Estimates, from a fitted model

Columns: ML-estimated second-order elastic constant C12 [GPa]; ML-estimated volume per atom V₀ [Å³/atom]; ML-estimated characteristic Debye temperature [K]
ZrFe$_{3}$ | 100 14.0 400
KCaF3 | 22.8 16.8 419
SiYb | 31.3 21 289
Mo$_{5}$GeB$_{2}$ | 163 12.7 484
CaCu$_{7}$O$_{8}$ | 100 11.4 366
Nb$_{3.19}$Si$_{0.81}$ (space group No. 223) | 128 17.0 348
RbCd$_{3}$SbF$_{12}$ | 35.9 14.6 270
Mg3Zr2F14 | 29.8 14.5 458
Lu$_{2}$TeO$_{2}$ | 58 18.2 261
Ni$_{0.85}$Au$_{0.15}$ | 149 11.8 364
MnGaCu$_{2}$ | 102 13.2 300
Sr9Nb6In2Ni3O30 | 101 12.7 468
Sc$_{0.6}$Sr$_{0.4}$ | 19.7 35 230
SnMo$_{5}$B$_{2}$ (space group No. 140) | 151 13.4 433
PbBa$_{0.38}$Nb$_{0.62}$O$_{3}$ | 52 15.7 270
ordered Sn$_{0.25}$Ge$_{0.75}$ | 36.1 25 304
WSbAl | 111 17.9 364
Dy$_{2}$TiAs$_{2}$O$_{10}$ | 69 12.6 443
CaMgAu | 40.4 24 221
KGaS2 | 23.0 25 249
Sr(PSe$_{3}$)$_{2}$ | 20.4 27 178
Cl$_{5}$Si$_{3}$ | 6.2 28 187
Tb4Si4CO16 | 74 12.2 499
NaCdF$_{3}$ | 39.3 13.7 326
Ho$_{3}$Mn$_{3}$Ca$_{2}$Pt | 30.0 25 197
MnAlAg2 (space group Fm-3m) | 85 16.3 252
FeSiCu$_{2}$ | 119 11.7 440
BeHfF$_{6}$ | 23.1 14.3 379
LuPS0.2O3.8 | 41.0 12.2 451
InMn3 (space group Pm-3m) | 54 15.9 295
Ti$_{0.08}$Al$_{0.72}$Co$_{6.32}$W$_{0.88}$ | 170 11.6 456